ML estimates for known or invented materials

Crystal; Theory; Remark; Electron barrier [eV]
P6_3/mmc palladium monotelluride (0001)/P6_3/mmc YCuO2(10-10) interface; ML-r2SCAN+rVV10 with HSE06 band edges; this method failed a lab check; 2.46